Values estimated by a neural network for materials that may not exist (not calculations).

IrAl3 [Fm-3m], (110) facet by ML-DFT (r2SCAN) => adsorption energy of F by r2SCAN -2.0 eV
CuTe6Cl2 [P-1] by ML-r²SCAN+rVV10 => hole mass 1.1 m_e
V10Ga7Ni3 [P6_3cm], vacancy-mediated Ni self-diffusion, path: the easiest by ML-r²SCAN on a learned potential's paths => migration barrier 1.7 eV
In0.5625Ga0.4375As–In0.6875Al0.3125As0.125P0.875 heterointerface on In0.0625Al0.9375Sb(001) by ML-HSE06 with spin–orbit coupling (remark: this method failed a lab check) => hole barrier from the first layer into the second 0.4 eV
Sr2Mg2Mn3NiO8 [P-1] by ML-hybrid DFT (HSE06) => estimated band gap 3.2 eV
CuPdVO6 [P2_12_12], (001) facet by ML-RPBE => adsorption energy of CO by RPBE -0.6 eV
AgMg(110) bonded to LaPO4(001) by ML-r²SCAN+rVV10 with HSE06 band edges => electron barrier 2.3 eV
amorphous Ge43Si15Se19Te23 by ML-r²SCAN with HSE06's shift (remark: a learned potential made the glass; this method failed a lab check) => estimated Tauc gap 0.7 eV
Mg2Zr3Cu [P4/nmm], neutral vacancy on the Mg sublattice (V_Mg), μ_Mg at the Mg-rich limit by ML-DFT (r2SCAN) => formation energy 1.5 eV
largely disordered Zr3Zn/ZrO2 interface by ML-DFT (r2SCAN) (remark: a learned potential made the glass; this method failed a lab check) => effective work function 3.6 eV
AgGaSnTe4 [I-4], (100) facet, from the bulk band edges by ML-r²SCAN+rVV10 => ionization energy 5.3 eV
RuAl(110) bonded to HfSiO4(101) by ML-r²SCAN+rVV10 with HSE06 band edges => electron barrier 3.5 eV
RhAu2Zn2 [Cmmm] by ML-DFT (r2SCAN) => bulk modulus 156 GPa
Mg3B7O13Cl [F-43c], (110) surface by ML-RPBE => adsorption energy of H by RPBE 0.9 eV
amorphous SiO2/HfO2 with an oxide layer of 50% Bi and 50% Ge by ML-DFT (r2SCAN) (remark: a learned potential made the glass; this method failed a lab check; the HfO2 is largely crystalline) => threshold shift -0.49 V
CaZn2F6 [P-31m] by ML-hybrid DFT (HSE06) => estimated band gap 7.2 eV
NbRh on ZnTe(001) by ML-r²SCAN with HSE06 band edges (remark: this method failed a lab check) => electron barrier 1.4 eV
Hf8S3N2 [C2/m] by ML-DFT (r2SCAN) => phonon-limited resistivity at 300 K 98 μΩ cm
PtSn on diamond(001) by ML-DFT (r2SCAN) => interface energy 4.6 J/m²
β-Al0.75Ga1.25O3–β-Al0.75In0.25GaO3 heterointerface on β-Al1.5In0.5O3(−201) by an ML model of a dielectric-dependent hybrid with spin–orbit coupling (remark: this method failed a lab check) => electron barrier from the first layer into the second 0.0 eV
Ga11Ge25Sb20Se8Te36 glass by an ML model of a learned potential => density 5.5 g/cm³
Mg5Cu2Te2 [Cmce] by ML-hybrid DFT (HSE06) => estimated band gap 0.0 eV
MoNi3 on Si(110), with segregated Hf by ML-DFT (r2SCAN) => interface energy -0.5 J/m²
LaGa2(10-11) on ZrCoBi(110) by ML-r²SCAN+rVV10 (remark: this method failed a lab check) => work of separation 2.1 J/m²